At the ML-r²SCAN level, Cs<sub>3</sub>Al<sub>4</sub>(PO<sub>4</sub>)<sub>2</sub>Cl<sub>9</sub> (space group P2<sub>1</sub>/m, #11) shows an atomisation energy per atom of 4.70 eV/atom.
According to ML-r²SCAN, Hg<sub>2</sub>SnSiP<sub>4</sub> (space group Cm, #8) has a (e<sub>31</sub>,f²/ε)_max of 0.80 GPa.